# Machine-learning estimates for possibly hypothetical materials (not calculations)

ML-r2SCAN+rVV10 with HSE06 band edges predicts that CuZn(110) on a LiF(001) (rock salt type) substrate has an electron barrier of 6.3 eV.